# Approximate values from a learned model for materials that may not exist (not simulated directly)

Q: What does ML-HSE give for GaCa₃As₃ in P6₃/m?
A: The predicted band gap is 1.33 eV.

Task: estimate the ML-HSE result for Cs2US3 in C2/m.
Answer: predicted band gap 2.45 eV

Task: estimate the ML-HSE result for BaTa₂O₁₁P₂ in P1.
Answer: predicted band gap 4.75 eV

Task: estimate the ML-HSE result for KTb(C₂O₄)(SO₄)·H₂O in P2₁/c (remark: 4f levels left out).
Answer: predicted band gap 5.39 eV

Task: estimate the ML-HSE result for C₁₆H₁₄F₃NO₃ in P1̄.
Answer: predicted band gap 3.94 eV

Task: estimate the ML-HSE result for Mo₂Ag₂Zn₇Se₂O₁₈ in P2₁/m.
Answer: predicted band gap 3.89 eV

Task: estimate the ML-HSE result for Ga₃SbP₂O₁₂ in P4₃.
Answer: predicted band gap 4.56 eV

Q: What does ML-HSE give for MgMnTaO6 in P42nm?
A: The predicted band gap is 0.05 eV.